compound	space group	case	functional	remark	E_vac − E_VBM [eV]
Li4GaAl2Si3O12Cl	Cc, monoclinic	(010)-oriented surface	ML-r2SCAN meta-GGA	-	6.8
C6H5N3OS	P21, monoclinic	(110)-oriented surface	ML-r2SCAN+rVV10	-	5.8
ScBe3CoCN5	Cm	(001) surface	ML-r2SCAN meta-GGA	-	4.0
Mg2HgSe3	Cmc21	(010) surface	ML-r2SCAN+rVV10	-	6.4
EuNi2V2O8	R-3	(0001) surface	ML-r2SCAN+rVV10	-	3.4
La2(HPO3)3	Pnma, orthorhombic	(210)-oriented surface	ML-r2SCAN meta-GGA	-	7.1
LaSb3O9	P21/m, monoclinic	(10-2)-oriented surface	ML-r2SCAN+rVV10	-	6.8
BaNa3Sr2Si3Ag3Te12	P-1, triclinic	(201)-oriented surface	ML-r2SCAN meta-GGA	-	4.8
CaS	P63mc, hexagonal	(11-20)-oriented surface	ML-r2SCAN meta-GGA	-	5.3
BaIr(VO4)2	C2/m, monoclinic	(11-2)-oriented surface	ML-r2SCAN meta-GGA	-	6.0
CsBaAs3	C2/m, monoclinic	(20-1)-oriented surface	ML-r2SCAN meta-GGA	-	2.3
Fr2TlGdF6	Fm-3m, cubic	(111)-oriented surface	ML-r2SCAN meta-GGA	-	5.4
Cu2ZnGa2S5	C2221, orthorhombic	(101)-oriented surface	ML-r2SCAN meta-GGA	-	5.4
ZnSnAs2	Pbam, orthorhombic	(010)-oriented surface	ML-r2SCAN+rVV10	-	5.0
Hf9Ti2GeWN18	R-3m, rhombohedral	(01-12)-oriented surface	ML-r2SCAN meta-GGA	-	4.8
BaGa2O4	P21/m, monoclinic	(010)-oriented surface	ML-r2SCAN meta-GGA	-	4.8
PtS	P42/m	(121) surface	ML-r2SCAN+rVV10	-	5.7
K2ZnSiTe4	C2/c, monoclinic	(100)-oriented surface	ML-r2SCAN meta-GGA	-	4.6
Na3Pr2YO6	Fddd, orthorhombic	(113)-oriented surface	ML-r2SCAN meta-GGA	4f levels left out	4.2
CsY2TaO6	R-3, rhombohedral	(10-14)-oriented surface	ML-r2SCAN meta-GGA	-	5.4
La3Si6N11	Cc, monoclinic	(13-1)-oriented surface	ML-r2SCAN meta-GGA	-	4.6
Cd3GeO5	P42/mcm, tetragonal	(111)-oriented surface	ML-r2SCAN meta-GGA	-	6.0
Li2Fe2W3O12	Pbcn, orthorhombic	(110)-oriented surface	ML-r2SCAN meta-GGA	-	4.7
Tl2In4GeSe8	P21, monoclinic	(11-3)-oriented surface	ML-r2SCAN meta-GGA	-	5.5
NaLi3Ge8N12	P-1, triclinic	(001)-oriented surface	ML-r2SCAN meta-GGA	-	4.9
Na2Ag2GeTe4	Fmm2, orthorhombic	(010)-oriented surface	ML-r2SCAN meta-GGA	-	4.6
CrTe5O15	P-1, triclinic	(001)-oriented surface	ML-r2SCAN+rVV10	-	6.4
B28C3	R-3, rhombohedral	(21-34)-oriented surface	ML-r2SCAN+rVV10	-	5.1
Li2BaSiSe4	I-42m, tetragonal	(100)-oriented surface	ML-r2SCAN+rVV10	-	6.1
Hg5AuO4	Cmc21, orthorhombic	(010)-oriented surface	ML-r2SCAN meta-GGA	-	5.5
MgAlO2	R-3m	(01-12) surface	ML-r2SCAN meta-GGA	-	3.3
Ti2CrRu3S9	P-1, triclinic	(001)-oriented surface	ML-r2SCAN+rVV10	-	5.1